Machine-learning estimates (not simulated directly)

Within ML-r²SCAN+rVV10, HfNb₂O₇ [Pnma] is found to have an elastic shear modulus of 51 GPa.
Within ML-r²SCAN+rVV10, Ga₂₂Te₇₈ glass (remark: a learned potential made the glass) is found to have a density of 5.5 g/cm3.